Machine-learning estimates, not calculations

sapphire (Al2O3), Si on the Al site paired with Fe on the Al site | ML-HSE06 hybrid DFT (remark: shallow levels aren't counted) | (0/-1) CTL above the VBM 6.98 eV
α-quartz SiO2 in P3_221, Li on the Si site paired with As on the Si site | ML-predicted HSE06 hybrid DFT (remark: shallow levels aren't counted) | (-1/-2) CTL above the VBM 3.35 eV
4H-SiC, Ti on the C site paired with As on the C site | ML-predicted HSE06 hybrid DFT (remark: shallow levels aren't counted) | (+1/0) CTL above the VBM 2.7 eV
HfZrO4 in Pc, Zr-site vacancy paired with a Zr-site vacancy, ordered mixed crystal | estimated HSE06 hybrid DFT (remark: shallow levels aren't counted) | (-3/-4) CTL above the VBM 2.08 eV
o-HfO2 in Pca2_1, O-site vacancy paired with Te on the O site | surrogate HSE06 hybrid DFT (remark: shallow levels aren't counted) | (-2/-4) CTL above the VBM 5.71 eV
Si, Mn interstitial paired with the Mn interstitial | ML-estimated HSE06 hybrid DFT (remark: shallow levels aren't counted) | (+1/0) CTL above the VBM 0.87 eV
Ge, monovacancy paired with substitutional Zn | ML-HSE06 hybrid DFT (remark: shallow levels aren't counted) | (-1/-2) CTL above the VBM 0.29 eV